{"compound": "hexagonal Ru₂PrSr₃O₉", "space_group": "P6₃/mmc", "method": "ML-r2SCAN meta-GGA", "electron effective mass for density of states calculations [mₑ]": 6}